Output of a DFT surrogate:

ordered Cd₀.₅Zn₀.₅Se (space group Pmn2₁, orthorhombic), neutral Se vacancy defect, under selenium-rich conditions; ML-DFT (r2SCAN); E_form: 2.79 eV
KI (100) on MgB₇ (001); ML-r2SCAN+rVV10 with HSE06 band edges; valence-band offset (film minus the substrate): -1.98 eV
lanthana (space group P3̄m1, trigonal), temperature: 300; ML-DFT (r2SCAN); κ_L (avg., isotopically pure, 300 K, r2SCAN-BTE): 4.1 W/(m K)
NaClO₂·3H₂O (space group P1̄, triclinic), H interstitial, optimal growth conditions for forming the defect; ML-r2SCAN with HSE06 band edges (remark: further charges may be stable); defect formation enthalpy with the Fermi energy at midgap: 1.14 eV